triclinic Mn<sub>2</sub>CrSbO<sub>6</sub> (space group P-1) by ML-r²SCAN+U -> theoretical density 5.6 g/cm³
Nb2Ag3C3NO15 (space group Pbca) by ML-r²SCAN+rVV10 -> theoretical density 4.5 g/cm³
tetragonal SrNa$_2$SiTe$_4$ (space group #121) by ML-HSE06+D3 -> theoretical density 4.7 g/cm³
rhombohedral Y<sub>4</sub>TiGe<sub>4</sub>B<sub>12</sub>Mo<sub>3</sub> (space group R3m) by ML-DFT (r2SCAN) -> theoretical density 6.2 g/cm³